According to ML-r²SCAN+rVV10, Ba2TiSe4 (space group Pbcn) has an electron effective mass m* of 2.30 m₀. At the ML-r2SCAN meta-GGA level, Sr2Hf9TiSiN16 (space group P21) shows an electron effective mass m* of 1.07 m₀. According to ML-r²SCAN+rVV10, BaLu8BeSiO14 (space group P63) has an electron effective mass m* of 1.26 m₀. At the ML-r²SCAN+rVV10 level, RuO(NO3)2 (space group P-1) shows an electron effective mass m* of 6.7 m₀. At the ML-r²SCAN+rVV10 level, HgBi2Te2O2 (space group R-3m) shows an electron effective mass m* of 0.233 m₀. At the ML-r²SCAN+rVV10 level, Li2HfCl6 (space group P-31m) shows an electron effective mass m* of 4.0 m₀. At the ML-r²SCAN+rVV10 level, C4H9Ga2NO2Pb2 (space group P-1) shows an electron effective mass m* of 1.04 m₀. According to ML-r²SCAN+rVV10, GdScBr6 (space group C2) has an electron effective mass m* of 8.4 m₀. According to ML-r2SCAN meta-GGA, Yb(IO3)3 (space group P21/c) has an electron effective mass m* of 45 m₀. At the ML-r2SCAN meta-GGA level, Al4Si3O12 (space group C2/m) shows an electron effective mass m* of 0.48 m₀. According to ML-r²SCAN+rVV10, KCu2HfBr8 (space group P-1) has an electron effective mass m* of 8.1 m₀. At the ML-r2SCAN meta-GGA level, Ra2GaHP4O14 (space group P-1) shows an electron effective mass m* of 0.48 m₀. According to ML-r²SCAN+rVV10, Na9V3Si2S10O9 (space group Pmn21) has an electron effective mass m* of 11.8 m₀. According to ML-r²SCAN+rVV10, Sr2CaMgTe4 (space group P2/m) has an electron effective mass m* of 0.39 m₀. At the ML-r²SCAN+U level, CsRbUCl6 (space group P-31c) shows an electron effective mass m* of 40 m₀. At the ML-r2SCAN meta-GGA level, Yb3Tl6Hg2Mo2I3O19 (space group P4/mmm) shows an electron effective mass m* of 23.1 m₀. At the ML-r2SCAN meta-GGA level, CsYAuSF7 (space group R-3) shows an electron effective mass m* of 3.7 m₀. At the ML-HSE06 with spin-orbit coupling where it matters, over all directions level, MgLa2GeN4 (space group I4/m) shows an electron effective mass m* of 0.66 m₀. According to ML-r²SCAN+rVV10, C19H13I2N3O2 (space group C2/c) has an electron effective mass m* of 6.3 m₀. According to ML-r²SCAN+rVV10, CsPaAs2 (space group R-3m) has an electron effective mass m* of 7.4 m₀. According to ML-r2SCAN meta-GGA, CaSn(PO4)2 (space group C2/c) has an electron effective mass m* of 0.67 m₀. At the ML-r²SCAN+rVV10 level, LiNdS4 (space group P4/nbm) shows an electron effective mass m* of 0.57 m₀. At the ML-r²SCAN+rVV10 level, LiCl·2H2O (space group P21/c) shows an electron effective mass m* of 0.50 m₀. According to ML-r²SCAN+U, Sc2V4O9 (space group P2/c) has an electron effective mass m* of 14.7 m₀. According to ML-r²SCAN+U, BaSrLaWS6 (space group P-1) has an electron effective mass m* of 1.14 m₀. According to ML-r²SCAN+rVV10, Cs4NiO3 (space group P4/nmm) has an electron effective mass m* of 2.49 m₀. At the ML-r²SCAN+rVV10 level, Rb3Sc3TiSe8 (space group R-3m) shows an electron effective mass m* of 1.61 m₀. At the ML-r²SCAN+rVV10 level, ordered Cs2Rb0.5Na1.5HgSb2 (space group P63/m) shows an electron effective mass m* of 0.277 m₀. According to ML-r2SCAN meta-GGA, La2ZnO4 (space group I-42d) has an electron effective mass m* of 0.60 m₀. According to ML-r2SCAN meta-GGA, Ge2As2O7 (space group P-1) has an electron effective mass m* of 1.46 m₀. According to ML-r²SCAN+rVV10, IrTeBr (space group P3m1) has an electron effective mass m* of 0.77 m₀. According to ML-r²SCAN+U, Na2Cu5Ge4O14 (space group P-1) has an electron effective mass m* of 8.4 m₀.